Estimated by a model fitted to DFT

Ba (110)–C54-structured TiSi2 (001) interface
functional: ML-estimated r²SCAN+rVV10
remark: this method has passed no lab check, and failed one on pairs that react
ideal work of separation (W_sep): 1.63 J/m²

Fd-3m NdPt2(100) on I-4 Zr3Te(100)
functional: ML-estimated r²SCAN+rVV10
separation work: 3.48 J/m²

Nb2GaC (0001) [P6_3/mmc]/Sc3InN (100) [Pm-3m]
functional: ML-estimated r²SCAN+rVV10
separation work: 3.16 J/m²

TiSi (110) [Pnma]/MgTe2 (100) [Pa-3]
functional: ML-estimated r²SCAN+rVV10
remark: this method failed a lab check: work of separation
separation work: 1.12 J/m²

SrZnO2 (001) [Pnma]/SiSe2 (100) [Ibam]
functional: ML-estimated r²SCAN+rVV10
separation work: 0.26 J/m²

ZrH2 (101) [I4/mmm]/LaB6 (111) [Pm-3m]
functional: ML-estimated r²SCAN+rVV10
separation work: 1.83 J/m²

CuPd(110) on Ni2B(112) (CuAl2 structure)
functional: ML-estimated r²SCAN+rVV10
remark: this method has passed no lab check, and failed one on pairs that react
ideal work of separation (W_sep): 3.85 J/m²

Co (10-10) [P6_3/mmc]/BaNiF6 (11-20) [R-3m]
functional: ML-estimated r²SCAN+rVV10
remark: this method failed a lab check: work of separation
separation work: 1.76 J/m²

Sr3As4 (110) [Fdd2]/KAuO2 (010) [Pmmm]
functional: ML-estimated r²SCAN+rVV10
separation work: 0.52 J/m²

VRh3 (110) [Pm-3m]/W (110) [Im-3m]
functional: ML-estimated r²SCAN+rVV10
separation work: 5.23 J/m²

TiO2 (101) [P4_2/mnm]/Ag2GeO3 (010) [P2_12_12_1]
functional: ML-estimated r²SCAN+rVV10
separation work: 1.63 J/m²

Ti3Se4 (10-10) [P6_3/m]/FePt (100) [P4/mmm]
functional: ML-estimated r²SCAN+rVV10
separation work: 2.76 J/m²

P6/mmm ThNi2(10-11) on Im-3m Li(100)
functional: ML-estimated r²SCAN+rVV10
separation work: 1.48 J/m²

Ru (0001)–CoSi (001) interface
functional: ML-estimated r²SCAN+rVV10
remark: this method has passed no lab check, and failed one on pairs that react
ideal work of separation (W_sep): 4.36 J/m²

Pt3Sn(111) on PbF2(111) (fluorite structure)
functional: ML-estimated r²SCAN+rVV10
remark: this method failed a lab check: a work of adhesion's change between two substrates
ideal work of separation (W_sep): 0.73 J/m²

Pt (001)–Nb2C (01−11) interface
functional: ML-estimated r²SCAN+rVV10
remark: this method has passed no lab check, and failed one on pairs that react
ideal work of separation (W_sep): 4.9 J/m²